These calculated values have been blurred a little, so none is exact

{"formula": "monoclinic hafnium oxide", "sg": "P2_1/c", "case": "complex of Ba substituting for Hf and Ti substituting for Hf", "xc": "approximate hybrid DFT (HSE06)", "binding energy (positive if they attract) (Ba_Hf(-2) + Ti_Hf(-1) → Ba_Hf–Ti_Hf(-3)) [eV]": 0.3}
{"formula": "wurtzite zinc oxide", "sg": "P6_3mc", "case": "complex of Ga substituting for Zn and an O vacancy", "xc": "approximate hybrid DFT (HSE06)", "binding energy (positive if they attract) (Ga_Zn(+1) + v_O(0) → Ga_Zn–v_O(+1)) [eV]": -0.62}